The ML-estimated elastic constant C11 of Zr1.03Rh0.15Pd1.85 is usually quoted as 121 GPa.